Estimated by a model fitted to DFT

{"formula": "LaPt2(110) [Fd-3m] covered by TiRu(110) [Pm-3m]", "xc": "ML-r2SCAN+rVV10", "interfacial work of separation [J/m^2]": 3.81}
{"formula": "SrMg2N2(10-11) [P-3m1] covered by TaSb2(20-1) [C2/m]", "xc": "ML-r2SCAN+rVV10", "remark": "this method failed a lab check: work of separation", "interfacial work of separation [J/m^2]": 1.03}